silver titanium fluoride (Ag<sub>3</sub>TiF<sub>7</sub>) (space group No. 127)
functional: ML-r2SCAN
Fröhlich coupling constant α for holes: 12

intermetallic Y<sub>5</sub>Cr<sub>4</sub>Ir<sub>4</sub> (space group No. 87)
functional: ML-r2SCAN
ħω_p (max): 2.2 eV

yttrium silver gold selenide (Y<sub>4</sub>AgAuSe<sub>8</sub>) (space group No. 160)
functional: ML-r2SCAN
elastic stiffness C13: 45 GPa

intermetallic Ho<sub>2</sub>Ni<sub>2</sub>Al (space group No. 132)
functional: ML-r2SCAN
D(E<sub>F</sub>): 0.56 per eV per atom

intermetallic La<sub>3</sub>Al<sub>5</sub>Zn<sub>6</sub>Cu<sub>4</sub> (space group No. 191)
functional: ML-r2SCAN
remark: probably metallic, and in good metals electrons carry most of the heat
κ<sub>L</sub>,min: 0.9 W m⁻¹ K⁻¹

Ra4Sr2Bi6S9O6 (space group P-1), at 300 K
functional: ML-r²SCAN+rVV10
thermal diffusivity of the lattice: 0.6 mm²/s

CuFeSc<sub>4</sub>Se<sub>4</sub>S<sub>4</sub> (space group No. 216), T = 300 K
functional: ML-r2SCAN
median velocity of the phonons responsible for heat conduction: 2.6 km s⁻¹

CrMoPbSeO<sub>8</sub> (space group No. 9), T = 300 K
functional: ML-r2SCAN
median lifetime of the phonons responsible for heat conduction: 3.1 ps